Surrogate-model predictions

According to estimated r2SCAN+rVV10, a film of Nb2O5(100) [C2/c] on CaMg2N2(0001) [P-3m1] has a work of separation of 1.11 J/m².
At the estimated r2SCAN+rVV10 level, a film of TlF(100) [Pbcm] on AlN(11-20) [P63mc] shows a work of separation of 0.62 J/m².
At the estimated r2SCAN+rVV10 level, P4/mmm TiAlN2(110) [rock salt (100)] on P4/nmm TaMoN(001) shows a work of separation of 1.27 J/m².
At the estimated r2SCAN+rVV10 level, a film of Cu6Sn5(001) [C2/c] on Pd7Se2(001) [P21/c] shows a work of separation of 2.51 J/m².
At the estimated r2SCAN+rVV10 level, Pnma IrSi(101) on P41212 SiO2(101) (remark: this method failed a lab check: work of separation) shows a work of separation of 2.41 J/m².
According to estimated r2SCAN+rVV10, R-3 CaPtF6(01-12) on Fm-3m ZrO2(110) has a work of separation of 0.8 J/m².
According to estimated r2SCAN+rVV10, a film of TiB(001) [Pnma] on VN(100) [Fm-3m] has a work of separation of 4.38 J/m².
At the estimated r2SCAN+rVV10 level, a film of Ba4Sb2O(001) [I4/mmm] on ZrO2(001) [P42/nmc] shows a work of separation of 0.74 J/m².
According to estimated r2SCAN+rVV10, a film of LaS(100) [Fm-3m] on HfN(100) [Fm-3m] has a work of separation of 1.04 J/m².
At the estimated r2SCAN+rVV10 level, a film of Cu(110) [Fm-3m] on TiRe(111) [Pm-3m] shows a work of separation of 4.06 J/m².
At the estimated r2SCAN+rVV10 level, Fm-3m CoSi2(110) on Pm-3m LaZn(110) shows a work of separation of 3.37 J/m².
According to estimated r2SCAN+rVV10, a film of TiGe2(111) [Fddd] on YCuS2(100) [Pnma] (remark: this method failed a lab check: work of separation) has a work of separation of 0.57 J/m².
According to estimated r2SCAN+rVV10, a film of LaZn5(10-10) [P6/mmm] on BeTe(100) [F-43m] (remark: this method failed a lab check: work of separation) has a work of separation of 1.75 J/m².
According to estimated r2SCAN+rVV10, P-3m1 BaMg2Sb2(0001) on P21 Te2O5(100) has a work of separation of 2.46 J/m².
At the estimated r2SCAN+rVV10 level, P63/mmc Re(0001) on I4/mcm Ta5Si3(101) shows a work of separation of 5.18 J/m².
According to estimated r2SCAN+rVV10, P63/m Sr3GaN3(0001) on R-3m Bi2GeTe4(0001) has a work of separation of 0.56 J/m².
According to estimated r2SCAN+rVV10, a film of Cr2AlC(0001) [P63/mmc] on ZrSi(001) [Cmcm] has a work of separation of 4.23 J/m².
At the estimated r2SCAN+rVV10 level, a film of NbAu2(11-20) [P6/mmm] on OsAl2(101) [I4/mmm] (remark: this method failed a lab check: work of separation) shows a work of separation of 3.53 J/m².
At the estimated r2SCAN+rVV10 level, R-3m PdCoO2(01-12) on Pm-3m SrHg(110) shows a work of separation of 2.12 J/m².
At the estimated r2SCAN+rVV10 level, a film of BaZnF4(010) [Cmc21] on MnF2(100) [P42/mnm] shows a work of separation of 0.53 J/m².
At the estimated r2SCAN+rVV10 level, P3221 SiO2(01-11) on F-43m InAs(110) shows a work of separation of 0.48 J/m².
According to estimated r2SCAN+rVV10, a film of In(001) [I4/mmm] on Mo3B2(110) [P4/mbm] has a work of separation of 2.96 J/m².
At the estimated r2SCAN+rVV10 level, a film of BaPd(010) [Cmcm] on NbB(001) [Cmcm] shows a work of separation of 1.54 J/m².
At the estimated r2SCAN+rVV10 level, a film of LaMg2(111) [Fd-3m] on RuO2(110) [P42/mnm] shows a work of separation of 5.03 J/m².
At the estimated r2SCAN+rVV10 level, P4/mcc NbTe4(100) on Fm-3m NbN(100) shows a work of separation of 0.94 J/m².
According to estimated r2SCAN+rVV10, a film of Co(111) [Fm-3m] on ZrO2(111) [Fm-3m] (remark: this method failed a lab check: work of separation) has a work of separation of 1.19 J/m².
According to estimated r2SCAN+rVV10, the Pd(111)–Sn-terminated SrSnO3(010) (orthorhombic perovskite type) interface (remark: this method failed a lab check: a work of adhesion's change between two substrates) has a work of separation of 1.8 J/m².
According to estimated r2SCAN+rVV10, a film of HfGe2(010) [Cmcm] on Nb2Se(100) [C2/m] has a work of separation of 2.12 J/m².
At the estimated r2SCAN+rVV10 level, a film of Cu2ZnGeSe4(001) [I-42m] on AlF3(01-12) [R-3c] shows a work of separation of 0.21 J/m².
According to estimated r2SCAN+rVV10, a film of NaInSe2(01-12) [R-3m] on KErS2(10-11) [R-3m] has a work of separation of 0.58 J/m².
At the estimated r2SCAN+rVV10 level, a film of Ir(100) [Fm-3m] on LaRh(111) [Cmcm] shows a work of separation of 4.16 J/m².
At the estimated r2SCAN+rVV10 level, a film of Ti(10-11) [P63/mmc] on TmAu(110) [Pm-3m] shows a work of separation of 3.05 J/m².